At the ML-r2SCAN level, amorphous Ge52Al48 oxide (remark: a learned potential made the glass) shows a static relative permittivity εr of 8.1.
According to ML-r²SCAN+rVV10, ordered MgSe0.5S0.5 in P3m1 has a directionally averaged lattice thermal conductivity κl at 300 K for a monoisotopic composition (Peierls–Boltzmann equation, r2SCAN) of 19.9 W m-1 K-1.
According to ML-r2SCAN, the HfGa3/ZnO (0001) interface has a γ_int of -2.27 J m-2.
According to ML-r²SCAN+U, zircon-type DyVO4 has a hole effective mass of 4.0 m0.
At the ML-r2SCAN level, CaMgCu2Ge2 in P-3m1 shows a ΔHf of -0.38 eV per atom.
According to ML-r2SCAN, the Mg3Mn2SnO8 (001) surface in P2/m has a surface energy of 0.84 J m-2.
According to ML-r²SCAN+rVV10 with HSE06 band edges, a Bi2OS2 (001)/HgCdTe2 (100) [zincblende (110)] heterostructure, lattice match 3 has a VBO (film relative to the substrate) of -0.48 eV.
According to ML-r²SCAN+rVV10, the Zn (0001)/Ga2O3 (0001) (corundum type) interface (remark: this method failed a lab check) has a W_sep of 0.90 J m-2.
At the ML-r2SCAN level, amorphous silicon aluminum oxynitride (Al/(Si+Al) = 0.32, N/(N+O) = 0.59) (remark: a learned potential made the glass) shows a static relative permittivity εr of 8.0.
According to ML-HSE06 + SOC, In0.0625Al0.9375As0.3125P0.6875/InxGa1−xP (x = 0.375) grown on GaAs0.75P0.25(001) (remark: this method failed a lab check) has a CBO (second layer relative to the first layer) of 0.38 eV.
According to ML-r²SCAN with HSE06 band edges, the point defect Tl_Pb in K3Pb2PaS6 in C2/m (at the chemical potential limit most favorable to the defect) (remark: further charges may be stable) has a defect formation energy at mid-gap of 0.01 eV.
At the ML-HSE06 with spin-orbit coupling where it matters level, CdNiGe2O6 in C2/c shows an electron band mass of 0.32 m0.
According to ML-r²SCAN+U, V2Zn2CdIn4O14 in P21/c has an electronic dielectric constant of 4.62.
According to ML-r²SCAN+rVV10, Cu2SiPd in P2/c has a predicted band gap of 0.00 eV.
According to ML-r²SCAN, quasi-harmonic to first order, Zr3TaC4 in R-3m has a mean linear thermal expansion coefficient at 300 K from r2SCAN of 5.8 ×10⁻⁶ K⁻¹.
According to ML-r2SCAN, KCeSnSe4 in P4/nbm has a shear elastic modulus of 12.9 GPa.